The numbers that follow are not calculations or measurements: all are machine-learned estimates of what the specified method would give. Some random noise has been added.

ML-predicted r2SCAN+rVV10 relaxed film-substrate work of separation for TiSi-terminated Ti5Si3(0001) (Mn5Si3 type) covered first with S at a coverage of 0.94 ML and then with Sc(0001) (remark: this method has passed no lab check, and failed one on pairs that react): 1.7 J m⁻².
Note that the ML-predicted r2SCAN+rVV10 work of separation after relaxation for the interface between W(110) and ZrC(001) (rock salt type) containing O at a coverage of 1 ML (remark: this method has passed no lab check, and failed one on pairs that react) is 1.32 J m⁻².
Next is a layer of Cu(001) on a substrate of V-terminated V2AlC(0001) (211 MAX type) with 6.0e14 atoms/cm² of S sandwiched between them (remark: this method has passed no lab check, and failed one on pairs that react), where ML-predicted r2SCAN+rVV10 puts the relaxed separation energy per unit area at 1.2 J m⁻².
For the Ta(110)-on-AlN(11-20) (wurtzite type) interface carrying 7.5e14 atoms/cm² of S (remark: this method failed its lab check), we find the ML-predicted r2SCAN+rVV10 relaxed work of separation (impurity left on the energetically preferred surface) to be 0.4 J m⁻².
The short answer is that the ML-predicted r2SCAN+rVV10 interfacial work of separation (both surfaces relaxed, impurity retained by the one that binds it more strongly) for the interface between NiAl(110) and CoSi(001) (FeSi type) containing H at a dose of 9.6e14 cm^-2 (remark: this method has passed no lab check, and failed one on pairs that react) is 1.95 J m⁻².
ML-predicted r2SCAN | the Pt(001)/KCl(110) (rock salt type) boundary decorated with 2.9e14 atoms/cm² of P (remark: not checked against measurements) | interfacial work of separation (both surfaces relaxed, impurity retained by the one that binds it more strongly) | 0.3 J m⁻²
The ML-predicted r2SCAN prediction for the interfacial work of separation (both surfaces relaxed, impurity retained by the one that binds it more strongly) of the W(110)/MgO(001) (rock salt type) boundary decorated with a sheet density of 1.3e15 Mg atoms per cm² (remark: not checked against measurements) is 0.2 J m⁻².
ML-predicted r2SCAN puts the relaxed work of separation for Ir(111) in contact with Ta2C(0001) (anti-CdI2 type) across an interface containing a sheet density of 3.4e14 N atoms per cm² (remark: not checked against measurements) at 4.1 J m⁻².
In the case of the Cu(111)/In2O3(01-12) (corundum structure) junction incorporating Mn at an areal density of 13.4 nm^-2 (remark: this method failed a lab check: a work of adhesion's change between two substrates), the work of separation (relaxed, with the impurity staying on whichever surface gives the lower energy) from ML-predicted r2SCAN+rVV10 is about 2.3 J m⁻².
The short answer is that the ML-predicted r2SCAN work of adhesion (energy per area to part the interface into relaxed surfaces, leaving the impurity where the energy is lower) for Tl(0001)/Ti-terminated Ti2AlN(0001) (211 MAX type) with 1.2e15 atoms/cm² of Mg between film and substrate (remark: not checked against measurements) is 1.2 J m⁻².
According to ML-predicted r2SCAN, the impurity-modified work of separation for the Sn(100)/NbO(110) (niobium monoxide type) stack with 0.94 ML of C between the layers (remark: not checked against measurements) equals about 0.80 J m⁻².
